molybdenum monoboride in Cmcm, orthorhombic / ML-r²SCAN / resistivity ρ at 300 K: 13 μΩ cm
Sc2Ho2S5 in C2/m, monoclinic / ML-r²SCAN / resistivity ρ at 300 K: 37 μΩ cm
Hf4CaBaNa2O12 in Immm, orthorhombic / ML-r²SCAN / resistivity ρ at 300 K: 49 μΩ cm
AuPd2V in Pmmm, orthorhombic / ML-r²SCAN / resistivity ρ at 300 K: 24 μΩ cm
Rh3Ho in Cmcm, orthorhombic / ML-r²SCAN / resistivity ρ at 300 K: 34 μΩ cm
Mg4Os3Ru in Im-3m, cubic / ML-r²SCAN / resistivity ρ at 300 K: 13 μΩ cm
PdGaSn3 in C2/m / ML-r²SCAN / resistivity ρ at 300 K: 32 μΩ cm
Co3La2Si5 in Ibam, orthorhombic / ML-r²SCAN / resistivity ρ at 300 K: 74 μΩ cm
RuY9Se7S3 in P-3m1, trigonal / ML-r²SCAN / resistivity ρ at 300 K: 105 μΩ cm
Cu5RuO4 in C2/c / ML-GGA-PBEsol / resistivity ρ at 300 K: 86 μΩ cm
Ir9Ni3Hf4Er12 in P21/m, monoclinic / ML-r²SCAN / resistivity ρ at 300 K: 74 μΩ cm
Pb3Rh4La2 in Cmce, orthorhombic / ML-PBEsol with spin–orbit coupling / resistivity ρ at 300 K: 124 μΩ cm
NiAg2 in I4/mcm, tetragonal / ML-r²SCAN / resistivity ρ at 300 K: 5 μΩ cm
Sn11Pt4Li3 in Amm2, orthorhombic / ML-r²SCAN / resistivity ρ at 300 K: 43 μΩ cm
VSr3Sb3 in Cmce, orthorhombic / ML-r²SCAN / resistivity ρ at 300 K: 144 μΩ cm
Fe4ZrSi2 in Cmmm, orthorhombic / ML-GGA-PBEsol / resistivity ρ at 300 K: 25 μΩ cm
Ir2Ni4Hf3Ca3 in Pmm2, orthorhombic / ML-r²SCAN / resistivity ρ at 300 K: 28 μΩ cm
Zr2BCu in P4/mmm, tetragonal / ML-r²SCAN / resistivity ρ at 300 K: 48 μΩ cm
Ta4SiC2 in Cmcm, orthorhombic / ML-r²SCAN / resistivity ρ at 300 K: 54 μΩ cm
Gd2Hf3Zr2N7 in Pm-3m / ML-r²SCAN / resistivity ρ at 300 K: 23 μΩ cm
P3Mg4 in R-3m, rhombohedral / ML-GGA-PBEsol / resistivity ρ at 300 K: 55 μΩ cm
VZrGe2 in P4/nmm, tetragonal / ML-GGA-PBEsol / resistivity ρ at 300 K: 49 μΩ cm
TaPtZn2 in Fm-3m / ML-r²SCAN / resistivity ρ at 300 K: 30 μΩ cm
Ni3Co2 in I4/mmm, tetragonal / ML-GGA-PBEsol / resistivity ρ at 300 K: 2.1 μΩ cm
ZnHf2 in I4/mcm, tetragonal / ML-GGA-PBEsol / resistivity ρ at 300 K: 64 μΩ cm
GaNbSc in P63/mmc, hexagonal / ML-r²SCAN / resistivity ρ at 300 K: 39 μΩ cm
Nb2N3 in Ia-3 / ML-r²SCAN / resistivity ρ at 300 K: 164 μΩ cm
Li2SnGe9Ir12 in P4/mmm, tetragonal / ML-r²SCAN / resistivity ρ at 300 K: 17 μΩ cm
FeTi4B6 in P-6m2, hexagonal / ML-r²SCAN / resistivity ρ at 300 K: 33 μΩ cm
GaSc4S2 in Cmmm, orthorhombic / ML-GGA-PBEsol / resistivity ρ at 300 K: 47 μΩ cm
Zr4ErSi3Te4As2 in I4/mmm, tetragonal / ML-GGA-PBEsol / resistivity ρ at 300 K: 18 μΩ cm
GeP2Os in Cccm, orthorhombic / ML-r²SCAN / resistivity ρ at 300 K: 50 μΩ cm